Machine-learning estimates, not calculations

| Crystal | Functional | Remark | Work of separation [J/m²] |
|---|---|---|---|
| C49 ZrSi₂(010)/defect chalcopyrite ZnAl₂Se₄(100) | estimated r2SCAN+rVV10 | this method failed a lab check: work of separation | 1.13 |
| Al(111) on CaTiO3(001) (orthorhombic perovskite structure) | estimated r2SCAN+rVV10 | this method failed a lab check: a work of adhesion's change between two substrates | 1.12 |
| Pm-3n V3Sb(100) on F-43m GaP(100) | estimated r2SCAN+rVV10 | this method failed a lab check: work of separation | 3.22 |
| TaN(112̄0) [P6̄2m]/tetragonal SrGa₄(112) | estimated r2SCAN+rVV10 | - | 1.6 |
| rhombohedral Ti₂O₃(112̄0)/trigonal Ti₂O(011̄1) | estimated r2SCAN+rVV10 | - | 2.63 |
| fluorite-type DyH₂(110)/hexagonal SrIn₂P₂(0001) | estimated r2SCAN+rVV10 | this method failed a lab check: work of separation | 1.38 |
| R-3m Bi4Se3(0001) on Pm-3m CoAl(110) | estimated r2SCAN+rVV10 | - | 1.31 |
| rhombohedral B(011̄2)/orthorhombic Sr₂Si(100) | estimated r2SCAN+rVV10 | - | 2.26 |
| hexagonal LiO(101̄2)/cubic HfO₂(111) | estimated r2SCAN+rVV10 | - | 1.68 |
| C2/m TaSb2(001) on C2/c LaNbO4(22-1) | estimated r2SCAN+rVV10 | this method failed a lab check: work of separation | 1.75 |
| P6/mmm HfB2(0001) on P4/nmm PaAs2(001) | estimated r2SCAN+rVV10 | - | 3.35 |
| orthorhombic Ti₆Ge₅(110)/cubic Laves phase LuIr₂(111) | estimated r2SCAN+rVV10 | - | 4.43 |